Rough figures, taken from calculations and perturbed at random

approximate DFT-HSE06 predicts that N on O's site next to a vacancy of O in hexagonal La2O3 (P-3m1) (remark: N_O–v_O(+7) has rearranged away from the named sites; N_O–v_O(+7) may not be converged; N_O–v_O(+6) has rearranged away from the named sites; N_O–v_O(+6) may not be converged; a level of N_O–v_O may be missing) has an ε(6+/7+) − E_v of 0.92 eV.
approximate DFT-HSE06 gives a H_i-F_O pair in N2OSi2 (Cmc2_1, No. 36) (remark: the host may rearrange around F_O–H_i(0)) an ε(2-/0) − E_v of 5 eV.
approximate DFT-HSE06 predicts that an As_Ga-As_Ga pair in zinc-blende AsGa has an ε(2+/3+) − E_v of 0.32 eV.
approximate DFT-HSE06 predicts that Al on Zn's site next to interstitial O in InGaZnO4 (P2/m) (an ordered alloy) has an ε(-/+) − E_v of 1.62 eV.
approximate DFT-HSE06 gives a H_i-Cl_O pair in monoclinic O2Zr (remark: at or just beyond a band edge in HSE06) an ε(2-/-) − E_v of 5.23 eV.
approximate DFT-HSE06 gives N_Ge in diamond-cubic Ge an ε(-/0) − E_v of 0.66 eV.
approximate DFT-HSE06 gives a Sn_Zn-Si_Zn pair in zincite (OZn) (remark: Si_Zn–Sn_Zn(+4) may not be converged) an ε(2+/4+) − E_v of 1.24 eV.
approximate DFT-HSE06 predicts that Ca on Ga's site next to Cd on Ga's site in wurtzite GaN (P63mc) has an ε(2-/-) − E_v of 1.3 eV.
approximate DFT-HSE06 gives La on Hf's site next to Si on Hf's site in HfO2 (Pca21) (remark: the host may rearrange around La_Hf–Si_Hf(+1)) an ε(0/+) − E_v of 0.33 eV.
approximate DFT-HSE06 predicts that a Zn_Al-Zn_Al pair in sapphire (Al2O3) has an ε(-/0) − E_v of 1.05 eV.
approximate DFT-HSE06 gives Cl on Se's site next to a vacancy of Se in 2H-WSe2 (P63/mmc) an ε(-/0) − E_v of 1.34 eV.
approximate DFT-HSE06 predicts that an O_i-Si_N pair in beta-N4Si3 (P6_3/m, No. 176) (remark: Si_N–O_i(+3) can rearrange into a lower defect; the host may rearrange around Si_N–O_i(+3); Si_N–O_i(+1) can rearrange into a lower defect; the host may rearrange around Si_N–O_i(+1); Si_N–O_i can rearrange into a lower defect) has an ε(+/3+) − E_v of 0.83 eV.
approximate DFT-HSE06 predicts that Sb on Ge's site next to a vacancy of Ge in rutile GeO2 (P42/mnm) has an ε(3-/2-) − E_v of 1.93 eV.
approximate DFT-HSE06 gives an O_i-H_i pair in c-In2O3 an ε(-/+) − E_v of 1.98 eV.
approximate DFT-HSE06 gives Mg on Al's site next to Mg on Al's site in rhombohedral LaAlO3 (R-3c) (remark: the host may rearrange around Mg_Al–Mg_Al(+1); the host may rearrange around Mg_Al–Mg_Al(0)) an ε(0/+) − E_v of 0.6 eV.
approximate DFT-HSE06 gives B on Si's site next to a vacancy of Si in 3C-SiC (F-43m) (remark: B_Si–v_Si(0) can rearrange into a lower defect; B_Si–v_Si can rearrange into a lower defect) an ε(-/0) − E_v of 0.68 eV.
approximate DFT-HSE06 predicts that an O_i-V_Ge pair in zinc-blende Si0.5Ge0.5 (chemically ordered alloy) (remark: the host may rearrange around v_Ge–O_i(-1); v_Ge–O_i(-2) can rearrange into a lower defect; the host may rearrange around v_Ge–O_i(-2); v_Ge–O_i can rearrange into a lower defect) has an ε(2-/-) − E_v of 0.69 eV.
approximate DFT-HSE06 gives Ca on Al's site next to Ca on Al's site in wurtzite AlN (P63mc) an ε(2-/-) − E_v of 2.17 eV.
approximate DFT-HSE06 predicts that a C_i-N_Si pair in diamond cubic Si (Fd-3m, No. 227) has an ε(-/0) − E_v of 0.76 eV.
approximate DFT-HSE06 gives a N_O-C_O pair in alpha-quartz O2Si (P3_221, No. 154) an ε(0/+) − E_v of 3.11 eV.
approximate DFT-HSE06 gives a V_Y-V_O pair in cubic O3Y2 an ε(3-/2-) − E_v of 5.32 eV.
approximate DFT-HSE06 gives Mg on Sn's site in rutile SnO2 (P42/mnm) (remark: the host may rearrange around Mg_Sn(+1)) an ε(0/+) − E_v of 0.92 eV.
approximate DFT-HSE06 predicts that a V_Ga-Hf_Ga pair in β-Ga2O3 (remark: the host may rearrange around Hf_Ga–v_Ga(+1); Hf_Ga–v_Ga can rearrange into a lower defect) has an ε(0/+) − E_v of 0.96 eV.
approximate DFT-HSE06 predicts that Ti on Mg's site next to interstitial H in MgO (Fm-3m) has an ε(0/+) − E_v of 4.36 eV.